Estimated by a model fitted to DFT

Compound; Space group; System; Method; Remark; Result
β-trisilicon tetranitride; -; Mg atom occupying a Si lattice site paired with vanadium in an interstitial position; ML-estimated hybrid DFT (HSE06); -; association energy (> 0 is attractive) for (Mg_Si-vanadium_i)^{+} from Mg_Si^{-} + vanadium_i^{2+} 2.39 eV
aluminium arsenide; F-43m, #216; Co_i diffusion, zinc-blende, q=+3; estimated DFT (r2SCAN); -; migration barrier 1.28 eV
o-hafnium(IV) oxide; Pca21, #29; Ag_Hf–Mo_Hf pair; estimated hybrid DFT (HSE06); shallow levels aren't counted; (3+/2+) triple donor level above the valence band 0.25 eV
Sc2O3; Ia-3; C migration by the interstitial mechanism, bixbyite, charge +2; ML-estimated DFT (r2SCAN); -; migration barrier 1.71 eV
CaF2; Fm-3m; Al on Ca's site next to interstitial Li; ML-estimated hybrid DFT (HSE06); -; association energy (> 0 is attractive) for (Al_Ca-Li_i)^{0} from Al_Ca^{-} + Li_i^{+} 1.48 eV
4H-carborundum; P63mc, #186; Sr_Si–Zn_Si pair; estimated hybrid DFT (HSE06); -; association energy (> 0 is attractive) for (Sr_Si-Zn_Si)^{+} from Sr_Si^{+} + Zn_Si^{0} 0.95 eV
periclase (magnesium monoxide); -; Cd_Mg–Sn_Mg pair; ML-hybrid DFT (HSE06); -; association energy (> 0 is attractive) for (Cd_Mg-Sn_Mg)^{2+} from Cd_Mg^{0} + Sn_Mg^{2+} 0.09 eV
alpha-quartz SiO2; P3221; As on O's site next to Li on Si's site; ML-estimated hybrid DFT (HSE06); shallow levels aren't counted; (0/−) acceptor level above the valence band 3.93 eV
ZnTe; F-43m; Au migration by the interstitial mechanism, zinc-blende, charge -1; surrogate DFT (r2SCAN); -; migration barrier 0.66 eV
indium gallium zinc oxide; P2/m, #10; Ca_Zn–P_O pair, ordered alloy phase; surrogate hybrid DFT (HSE06); shallow levels aren't counted; (3+/+) transition level above the valence band 1.51 eV
CuAu-I ordered In0.5Ga0.5As; P-4m2, #115; Ti_In–V_In pair, ordered alloy phase; ML-estimated hybrid DFT (HSE06); -; association energy (> 0 is attractive) for (Ti_In-V_In)^{-} from Ti_In^{+} + V_In^{2-} 0.68 eV
cubic Y2O3; Ia-3; Al on Y's site next to interstitial Cu; ML-estimated hybrid DFT (HSE06); -; association energy (> 0 is attractive) for neutral defects 0.91 eV